Machine-learning estimates, not calculations

Crystal  Symmetry  Case  Functional  Remark  Result
alpha-CaF₂  -  Zn_Ca–Ga_F  estimated HSE06  -  binding energy (positive if they attract) (Ga_F(0) + Zn_Ca(0) → Ga_F–Zn_Ca(0)) 1.85 eV
wurtzite AlN  -  Te_N–Sn_Al  surrogate HSE06  shallow levels aren't counted  transition level above valence band (+2/0) 3.56 eV
SnO₂  No. 136  Mn–vacancy pair moving on the Sn sublattice, rutile, 1- charge state  ML-predicted HSE06  -  migration barrier 3.21 eV
4H-SiC  -  Zn_C–Cl_C  surrogate HSE06  -  binding energy (positive if they attract) (Fermi level at mid-gap) 2.6 eV
monoclinic HfO2  P21/c  B on Hf's site next to Ba on Hf's site  ML-HSE06  -  binding energy (positive if they attract) (Fermi level at the conduction band's bottom) 0.3 eV
ordered Hf₀.₅Zr₀.₅O₂  No. 7  La_Hf–Ca_Hf, an ordered alloy  ML-estimated HSE06  -  binding energy (positive if they attract) (Ca_Hf(0) + La_Hf(+1) → Ca_Hf–La_Hf(+1)) 0.7 eV
c-In₂O₃  -  V_In–Ca_In  ML-estimated HSE06  -  binding energy (positive if they attract) (Ca_In(-1) + v_In(0) → Ca_In–v_In(-1)) 0.55 eV
Y₂O₃  No. 206  Co diffusing interstitially, bixbyite, 3+ charge state  surrogate r2SCAN  -  migration barrier 1.67 eV
α-Al2O3  R-3c  As on Al's site next to a vacancy of Al  ML-estimated HSE06  shallow levels aren't counted  transition level below conduction band (+1/0) 7.05 eV
zinc-blende GaAs  -  F_As–Cu_Ga  surrogate HSE06  shallow levels aren't counted  transition level above valence band (0/-2) 1.32 eV
Ga₂O₃  No. 12  Nb diffusing interstitially, β-phase, 5+ charge state  estimated r2SCAN  -  migration barrier 1.65 eV
zinc-blende InP  -  Sr_In–Cl_P  ML-predicted HSE06  -  binding energy (positive if they attract) (Cl_P(+2) + Sr_In(-1) → Cl_P–Sr_In(+1)) 1.17 eV
ZrO₂  No. 14  Mn–vacancy pair moving on the Zr sublattice, monoclinic, 1- charge state  surrogate r2SCAN  -  migration barrier 2.79 eV
wurtzite GaN  -  Clᵢ–Mn_Ga  ML-HSE06  -  binding energy (positive if they attract) (Mn_Ga(+1) + Cl_i(+1) → Mn_Ga–Cl_i(+2)) 0.39 eV
cubic BAs  No. 216  V_B–Ag_B  surrogate HSE06  shallow levels aren't counted  transition level above valence band (-1/-2) 1.18 eV
rutile GeO2  P42/mnm  Ga on Ge's site next to Sn on Ge's site  ML-predicted HSE06  -  binding energy (positive if they attract) (Ga_Ge(-1) + Sn_Ge(0) → Ga_Ge–Sn_Ge(-1)) -0.03 eV
low quartz (SiO₂)  -  Zr_Si–Se_O  estimated HSE06  -  binding energy (positive if they attract) (between neutral defects) 0.14 eV
InGaZnO₄  No. 10  Zr_Zn–Al_Zn, an ordered alloy  surrogate HSE06  -  binding energy (positive if they attract) (Al_Zn(+1) + Zr_Zn(+2) → Al_Zn–Zr_Zn(+3)) -0.53 eV